Rough figures, taken from calculations and perturbed at random

approximate HSE predicts that Sc on Ga's site next to interstitial N in wurtzite GaN in P63mc has a (1+/2+) CTL above the VBM of 0.77 eV.

approximate HSE predicts that the (S_O + Sc_Hf) complex in baddeleyite-type HfO₂ (remark: the host may rearrange around S_O–Sc_Hf(+7); S_O–Sc_Hf(+7) may not be converged; S_O–Sc_Hf(+5) may not be converged; a level of S_O–Sc_Hf may be missing) has a (5+/7+) CTL above the VBM of 0.69 eV.